This document contains no calculations or measurements, only machine-learned estimates of what each named method would give. Some random noise has been added.

The table lists the surrogate r2SCAN meta-GGA interfacial segregation energy for the Sc_i defect where Lu5Si3 (relaxed from COD 7222809) meets Si(001) (remark: an idealized interface) as -2.80 eV.
The surrogate HSE06 hybrid DFT result for the binding energy (positive if they attract) (between neutral defects) of La on Ga's site next to interstitial W in wurtzite GaN (P63mc) is 0.7 eV.
For the E_bind (neutral defects, > 0 is attractive) for the complex formed by an Au atom occupying a Ti lattice site and interstitial S in rutile (titania), the surrogate HSE06 hybrid DFT value is about 1.9 eV.
Density functional theory with surrogate r2SCAN meta-GGA puts the relaxed work of adhesion for the Rh(001)/polar orthorhombic hafnia-type ZrO2(100) stack with 0.85 ML of C between the layers (remark: not checked against measurements) at 0.5 J m⁻².
The bulk-to-interface transfer energy (dopant energy at the best interface site minus that in the semiconductor) that surrogate r2SCAN meta-GGA assigns to an extra Cu atom between lattice sites at the interface of Ti3Pt5 on Si(111) (remark: an idealized interface) is about -1.1 eV.
Surrogate r²SCAN+rVV10 | the Sr(001)/TiC(001) interface after the addition of 10.7 atoms of N per square nanometre (remark: this method has passed no lab check, and failed one on pairs that react) | relaxed separation energy per unit area | 1.5 J m⁻²
As for an interstitial Co atom at the interface of Hf5Ge3 on Si(110) (remark: an idealized interface), the dopant segregation energy with surrogate r2SCAN meta-GGA comes out at -2.9 eV.
As for the Li/Si(111) heterointerface hosting the B_i defect (remark: an idealized interface), the bulk-to-interface transfer energy (dopant energy at the best interface site minus that in the semiconductor) with surrogate r2SCAN meta-GGA comes out at -3.6 eV.
For one Ta atom adsorbed on the sheet and one Fe atom adsorbed on the sheet in adjacent positions in the 1L-WS2 lattice, the binding energy (energy released when two neutral defects form a neutral pair) expected from surrogate HSE06 hybrid DFT is 3.07 eV.
For the Al interstitial trapped by a vacancy whose nearest neighbours include one Sn in diamond-cubic germanium, we find the surrogate HSE06 hybrid DFT capture energy (drop in energy on adding one neutral interstitial to the neutral cluster) to be 4.6 eV.
For Al3Sc(111) on HfC(001) with 9.3 Cr atoms per square nanometre where the two meet (remark: this method has passed no lab check, and failed one on pairs that react), surrogate r²SCAN+rVV10 gives the relaxed separation work as about 3.10 J m⁻².
The surrogate r2SCAN meta-GGA value of the relaxed separation work for the Rh(111)/PtSi(011) junction incorporating 3.9 atoms of S per square nanometre (remark: not checked against measurements) is 1.7 J m⁻².
For B at the Si position paired with Cu at the Si position (BSi–CuSi) in zinc-blende SiGe (alloy with ordered site occupancy), the Eb (neutral pair from neutral constituents, energy released on pairing) expected from surrogate HSE06 hybrid DFT is -0.05 eV.
The segregation energy (final minus initial energy as the dopant leaves the semiconductor interior for the best interface site) obtained with surrogate r2SCAN meta-GGA for a single Si atom replacing Ge at the buried interface of Er5Si3-covered Ge(111) (remark: an idealized interface) is 0.0 eV.
